ML estimates for known or invented materials:

With ML-LDA, we obtain for Nb3Sn7(211) (space group Im-3m, no. 229) a workfunction of 4.39 eV. Calculations on the InAlAs2(001)–Ag3In interface with ML-r²SCAN yield an areal energy density of the interface of 0.65 J m-2. With ML-r2SCAN+rVV10, we obtain for Sb2O2Te (space group I4/mmm, no. 139) a plasma frequency of 2.02 eV. With ML-r2SCAN+rVV10, we obtain for amorphous Si35Al65 at 2.450 g/cm³ (remark: a learned potential made the glass) a Young's modulus E of 111 GPa. Calculations on RbAg2P2(10-10) (space group P-6m2, no. 187) with an ML model of the study of adsorption in HSE06 (starting from r2SCAN's structures) yield a DFT-HSE06 adsorption energy of atomic sulfur of -0.75 eV. Calculations on I4/mmm In(110) on I222 Ag2BaSnSe4(001) with ML-r2SCAN+rVV10 (remark: this method failed a lab check) yield a separation work of 0.56 J m-2. With ML-r2SCAN with HSE06 band edges, we obtain for P on the Si site (PSi) in Sr7Si(BO3)6 (space group R-3, no. 148) (remark: further charges may be stable) an acceptor level (0/1−) above Ev of 4.11 eV. Calculations on Sr2SnSe4 (space group Ama2) with ML-r2SCAN+rVV10 yield an E_form of -1.52 eV per atom. With ML-HSE06 with spin–orbit coupling, we obtain for the AlSb/Zn0.9375Mg0.0625Se0.0625Te0.9375 heterojunction, (001) orientation, at the in-plane lattice constant of InAs (remark: this method failed a lab check) a CBO (Zn0.9375Mg0.0625Se0.0625Te0.9375 relative to AlSb) of 0.00 eV. Calculations on LaRh3 on AlGaAs2(001) with ML-r²SCAN yield an areal energy density of the interface of -0.37 J m-2. Calculations on the ZnO(000-1)–ScNiSi interface with ML-r²SCAN yield an areal energy density of the interface of -3.02 J m-2. With ML-r²SCAN, we obtain for TiAu6In (space group C2/m, no. 12) a plasma frequency of 3.55 eV. Calculations on ScAlGe(110) (space group I4_1md, no. 109) with ML-r²SCAN yield a workfunction of 4.19 eV. Calculations on the a-B0.8Ho0.2O1.5/AlGaAs2 interface with ML-r2SCAN with hybrid band edges (remark: a learned potential made the glass; this method failed a lab check; 4f levels left out) yield a conduction band offset (CBO, B0.8Ho0.2O1.5 relative to AlGaAs2) of 2.56 eV. Calculations on Sc2O2Se(103) (space group I4/mmm, no. 139) with ML-r²SCAN yield a surface energy σ of 0.78 J m-2. Calculations on BaGeP2 (space group I-42d, no. 122) (temp. 300 K) with ML-r²SCAN yield a lattice thermal conductivity κl in the absence of isotopic disorder of 1.44 W/m·K.